Source of all values: a machine-learned model estimating the named method's output, not calculations or measurements. Some random noise has been added.

According to ML-estimated HSE06, the binding energy (positive if they attract) (between neutral defects) for the In(Si)–Au(i) center in zinc blende SiGe (an ordered alloy) equals about 0.7 eV.
The ML-estimated HSE06 result for the binding energy E_b (neutral defects, energy cost of separating the pair) of the Zr_i-Al_Ge complex in zinc-blende Si0.5Ge0.5 (alloy with ordered site occupancy) is 1.62 eV.
The ML-estimated HSE06 functional places the pairing energy (positive = bound) for neutral defects for carbon at an interstitial site paired with substitutional gallium on the silicon site in zinc-blende SiGe (chemically ordered alloy) at 1.0 eV.
For a single Co interstitial added to a vacancy whose nearest neighbours include one C in germanium, the trap binding energy (last interstitial only, all species neutral, positive if trapped) expected from ML-estimated HSE06 is 3.9 eV.
Density functional theory with ML-estimated HSE06 puts the interstitial binding energy (relative to the existing neutral cluster and a distant neutral interstitial, positive if bound) for interstitial Nb added to the vacancy-centred Sb4V cluster in Si-I at 1.05 eV.
